Learned estimates of DFT results for possibly hypothetical materials (not first-principles results).

With ML-DFT-HSE06, we obtain for the Al(C) defect in BeCN2 (Pca21, #29) (remark: further charges may be stable) a (+1/0) donor level above the valence band of 0.86 eV.

Calculations on amorphous Al2O3–TiO2–MgO–SiO2 (25.8 mol% Al2O3, 39 mol% TiO2, 22.6 mol% MgO, 12.6 mol% SiO2) with ML-DFT-r2SCAN (remark: a learned potential made the glass) yield a formation energy per atom of -3.05 eV atom⁻¹.

With ML-DFT-r2SCAN, we obtain for amorphous Ti66Bi25La9 oxide (remark: a learned potential made the glass) a dielectric constant κ (static) of 31.4.

With ML-DFT-r2SCAN, we obtain for amorphous Si86Hf14 oxide (remark: a learned potential made the glass) a dielectric constant κ (static) of 4.78.

With ML-r2SCAN+rVV10, we obtain for La(111) on top of CaSnO3(001) (remark: this method failed a lab check) an interfacial cleavage energy of 3.43 J/m^2.

Calculations on Cu2Ta2O7 (P-1, #2) with ML-r2SCAN+U (remark: without LO-TO splitting) yield a highest optical phonon frequency at Γ of 888 cm^-1.

Calculations on CuPd(110) on Bi2O3(010) (bismite structure) with ML-r2SCAN+rVV10 with HSE06 band edges yield a ΦBn of 1.48 eV.

Calculations on FePd(101) (P4/mmm) on AlInN2(010) (Pmc21) [wurtzite (10-10)] with ML-r2SCAN+rVV10 (remark: this method failed a lab check) yield a work of separation (WoS) of 2.59 J/m^2.